Note: every value here is a machine-learned estimate of the named method's result; none was calculated or measured. Some random noise has been added.

In ML-r2SCAN+rVV10, the relaxed separation work (lower of the values for leaving the impurity on the film or on the substrate) associated with an overlayer of Rh(111) on corundum-structured Al₂O₃(0001) with Cl at 1/2 monolayer coverage at the buried interface (remark: this method failed a lab check: a work of adhesion's change between two substrates) is 0.6 J m-2.
With ML-r2SCAN, the relaxed separation work (lower of the values for leaving the impurity on the film or on the substrate) for Be(0001) in contact with KBr(110) across an interface containing 7.2e14 B atoms per square centimetre (remark: not checked against measurements) is 0.2 J m-2.
This section concerns the Nb(110)/YF₃(010) interface after the addition of an amount of O equivalent to 0.58 ML (remark: this method failed a lab check: a work of adhesion's change between two substrates), whose work of separation (relaxed, with the impurity staying on whichever surface gives the lower energy) in ML-r2SCAN+rVV10 is 0.81 J m-2.
For the relaxed work of separation (impurity left on the energetically preferred surface) for Cu(001) on TaB(111) with C at 12.3 atoms per nm² where the two meet (remark: this method has passed no lab check, and failed one on pairs that react), the ML-r2SCAN+rVV10 value is 2.01 J m-2.
Property: work of separation (relaxed, with the impurity staying on whichever surface gives the lower energy); system: the Pb(111)/Zr-terminated Zr₂SnC(0001) interface after the addition of C at a dose of 7.3e14 cm^-2 (remark: this method has passed no lab check, and failed one on pairs that react); ML-r2SCAN+rVV10 value: about 1.7 J m-2.
Within the ML-r2SCAN+rVV10 approximation, the relaxed work of adhesion for B-terminated Mo₂B(001) coated with W(110), with an amount of Zr equivalent to 0.89 ML at the boundary (remark: this method has passed no lab check, and failed one on pairs that react) takes the value 4.77 J m-2.
According to ML-r2SCAN, the relaxed separation energy per unit area for a layer of Sb(0001) on a substrate of Ni₂Si(100) with 3.9 atoms of H per square nanometre sandwiched between them (remark: not checked against measurements) equals 0.81 J m-2.
Going by ML-r2SCAN+rVV10, the interfacial work of separation (both surfaces relaxed, impurity retained by the one that binds it more strongly) for the RuAl(110)-on-baddeleyite-structured ZrO₂(111) interface carrying an amount of Cr equivalent to 1/2 ML (remark: this method failed a lab check: a work of adhesion's change between two substrates) should be 2.01 J m-2.
System: an overlayer of Ir(111) on tetragonal zirconia-structured ZrO₂(101) with a sheet density of 4.4e14 Cl atoms per cm² at the buried interface (remark: this method failed a lab check: a work of adhesion's change between two substrates); functional: ML-r2SCAN+rVV10; work of separation (relaxed, with the impurity staying on whichever surface gives the lower energy): 0.4 J m-2.
The ML-r2SCAN result for the relaxed adhesion energy (work per area to split the interface, minimized over which surface keeps the impurity) of TiN(001) on TaN-terminated Ta₂N(112̄1) with 8.8 atoms of F per square nanometre where the two meet (remark: not checked against measurements) is 0.4 J m-2.
The ML-r2SCAN relaxed work of separation for an overlayer of Bi(0001) on MoSi₂(110) with 2.4 atoms of Cr per square nanometre at the buried interface (remark: not checked against measurements) is 1.03 J m-2.
Within the ML-r2SCAN approximation, the relaxed interfacial work of separation for B-terminated TiB₂(0001) covered first with S at an areal density of 3.2 nm^-2 and then with La(001) (remark: not checked against measurements) takes the value about 3.5 J m-2.
What does ML-r2SCAN give for the relaxed work of separation (impurity left on the energetically preferred surface) of Ir(111) on V-terminated VB₂(0001) with 5.6e14 atoms/cm² of H between them (remark: not checked against measurements)? 4.52 J m-2.
[ML-r2SCAN+rVV10] The work of separation after relaxation for an interface holding H at a coverage of 1.71 ML between Bi(0001) and V-terminated VB₂(0001) (remark: this method has passed no lab check, and failed one on pairs that react) is 0.6 J m-2.
Estimated relaxed interfacial work of separation for Au(111)/KCl(001) with Cl at an areal density of 8.6 nm^-2 between film and substrate (remark: not checked against measurements) (ML-r2SCAN): 0.3 J m-2.
With ML-r2SCAN+rVV10, the relaxed separation work for the Ta(110)/YTaO₄(010) interface after the addition of 9.3 Mn atoms per square nanometre (remark: this method failed a lab check: a work of adhesion's change between two substrates) is about 1.6 J m-2.
Based on ML-r2SCAN+rVV10, the relaxed separation energy per unit area for Cu(111) on NiGe(011) with 1.1e15 B atoms per square centimetre between them (remark: this method has passed no lab check, and failed one on pairs that react) is estimated at 2.3 J m-2.
